Estimated by a model fitted to DFT

Calculations on Ga_Si-Al_Si in c-elemental silicon with surrogate HSE yield an E_bind ((Al_Si–Ga_Si)[1-] from Al_Si[1-] + Ga_Si[1-] + h⁺, energy released on pairing) of 0.19 eV.